Estimates, from a fitted model

# ML-estimated room-temperature thermal conductivity [W/m·K]; ML-estimated formation enthalpy per atom [eV/at.]; ML-estimated shear modulus μ [GPa]; ML-estimated bulk modulus [gigapascals]
Sn4Ag4EuYb3: 3.6, -0.57, 30.4, 61
CaZnAs2 (space group I4/mmm): 1.6, -0.75, 35.4, 59
WNaBr7: 0.8, -0.8, 6.3, 12.1
Al0.4042In0.1348Nb3Te4: 1.5, -0.54, 31.1, 68
Bi2LuNa3O6: 1.3, -2.0, 33.8, 57
Cu2Al3Ba4S3F15: 1.5, -3.3, 32.3, 64
Ga6Ni21P2: 17, -0.32, 74, 176
Ca2.9Fe0.1Al2Si3S12Li0.28: 1.6, -1.5, 25.8, 53
As2BaSn: 1.7, -0.71, 21.0, 42.5
AgV2YbO7: 2.1, -2.5, 35.7, 95
SrBaSbS3F: 0.78, -2.1, 20.2, 35.3
Zr0.6Ti0.4CoSb: 12, -0.72, 79, 132
RhHg2Cd4: 26, -0.13, 26.8, 72
Ag2SiSe3: 0.22, -0.34, 13.5, 46.8
Ge0.8N0.2: 17, 0.06, 42.2, 67
Zn2Ge: 21, -0.04, 36.2, 71
C0.87Hf0.06Zr0.94 (space group Fm-3m): 28, -1.1, 163, 215
MgAg4S3 (space group P4/ncc): 0.42, -0.47, 15.7, 57
Zr0.12Ti0.88CoP: 8, -1.1, 118, 199
SmCl3O12: 1.6, -0.66, 14.8, 35.0
Rb0.85Cs0.15Br: 1.3, -2.0, 6.6, 14.2
Yb0.112Zr1.008Ir0.98Sb0.9 (space group F-43m): 4.9, -1.0, 68, 157
CuCr1.64Sn0.36S4: 1.8, -0.76, 36.9, 90
FeAl2S4: 2.8, -1.2, 29.7, 59
Gd2.98Pb0.02Fe5O12: 4.5, -2.5, 70, 157
Tl2RbBr3: 0.35, -1.2, 6.7, 15.2
Sn2KBr5: 0.50, -1.1, 8.2, 15.4
GdTbSe3: 1.1, -2.1, 31.9, 70
Co(ClO3)3 (space group P63): 2.1, -0.28, 12.8, 22.1
Rb2Bi4Se7: 0.62, -0.60, 16.1, 29.4
Fe3Cd2ZnS6: 2.6, -0.70, 23.5, 67
Cs2Zn0.34Hg5.66S7: 0.46, -0.55, 13.5, 36.3